CeNaRbCl6(10-10) surface (P-31c, #163), from the bulk band edges
functional: ML-DFT-HSE06
ionization potential: 8.18 eV

YCu5 contact on Si(001), with Ca segregation
functional: ML-DFT-r2SCAN
interfacial energy σ: 0.25 J/m^2